Machine-learning estimates, not calculations

## Pm-3m YPt3(110) on Cmcm BaCu4S3(011)
ML-estimated r²SCAN+rVV10 results
remark: this method failed a lab check: work of separation
work of separation: 2.28 J/m²

## I4/mcm Mo5Si3(110) on Fm-3m K2PdCl6(110)
ML-estimated r²SCAN+rVV10 results
remark: this method failed a lab check: work of separation
work of separation: 2.2 J/m²